Estimated by a model fitted to DFT

Compound  Functional  Remark  Work of separation per unit area [J/m²]
film of YNi<sub>2</sub> (100) on TbZn (100)  ML-r2SCAN+rVV10  -  3.34
film of Rh<sub>2</sub>O<sub>3</sub> (010) on cubic GeTe (110)  ML-r2SCAN+rVV10  -  1.35
film of Bi<sub>2</sub>GeTe<sub>4</sub> (0001) on Ag<sub>5</sub>SbS<sub>4</sub> (110)  ML-r2SCAN+rVV10  -  0.28
film of Cs<sub>2</sub>HgO<sub>2</sub> (110) on Sr<sub>3</sub>As<sub>4</sub> (010)  ML-r2SCAN+rVV10  -  0.77
I4/mmm ZrH2(101) on Pnma TiSi(001)  ML-r2SCAN+rVV10  -  2.07
film of CaCrO<sub>4</sub> (100) on PbF<sub>2</sub> (111)  ML-r2SCAN+rVV10  -  0.68
film of BaNb<sub>4</sub>O<sub>6</sub> (001) on PrMg (100)  ML-r2SCAN+rVV10  -  2.4
P-62m Pt2Ge(10-10) on I-42d CdSnP2(110)  ML-r2SCAN+rVV10  this method failed a lab check: work of separation  2.14
film of Cr<sub>2</sub>AlC (0001) on SiO<sub>2</sub> (101) (I-42d)  ML-r2SCAN+rVV10  this method failed a lab check: work of separation  2.66
Fd-3m ZrW2(110) on P42/mnm RuO2(101)  ML-r2SCAN+rVV10  -  5.13
film of TiRu (100) on GaTe (20-1)  ML-r2SCAN+rVV10  this method failed a lab check: work of separation  1.44
film of Ac (111) on ZrRh<sub>3</sub> (110)  ML-r2SCAN+rVV10  -  3.96